Output of a DFT surrogate (not first-principles results):

ML-DFT (r2SCAN) run on InZnAlLa8 (P-6m2, no. 187) finished: interband contribution to ε_2 at 1 eV = 50.4
ML-DFT (r2SCAN) run on Hf3Zr3NiSn2 (P-62m) finished: interband contribution to ε_2 at 1 eV = 24.4
ML-DFT (r2SCAN) run on Zn2Pt2Bi (P4/mbm) finished: interband contribution to ε_2 at 1 eV = 43.6
ML-DFT (r2SCAN) run on PtCoAlScZr (Imm2, no. 44) finished: interband contribution to ε_2 at 1 eV = 31.1
ML-DFT (r2SCAN) run on SnInCu2Sr (I4mm, no. 107) finished: interband contribution to ε_2 at 1 eV = 15.7
ML-DFT (r2SCAN) run on Pd4Cu3Ta3Zr2 (P4/nmm, no. 129) finished: interband contribution to ε_2 at 1 eV = 36.0
ML-DFT (r2SCAN) run on HfNiSc (Cmcm) finished: interband contribution to ε_2 at 1 eV = 33.4
ML-DFT (r2SCAN) run on HgNiZn4 (Immm, no. 71) finished: interband contribution to ε_2 at 1 eV = 35.5
ML-DFT (r2SCAN) run on SrZn2Au3 (P4bm) finished: interband contribution to ε_2 at 1 eV = 35.1
ML-DFT (r2SCAN) run on Cu2PdTl8 (C2/m, no. 12) finished: interband contribution to ε_2 at 1 eV = 57
ML-DFT (r2SCAN) run on Mg5Ni6Ga (Immm) finished: interband contribution to ε_2 at 1 eV = 22.0
ML-DFT (r2SCAN) run on CaPd2Al (P63/mmc) finished: interband contribution to ε_2 at 1 eV = 12.0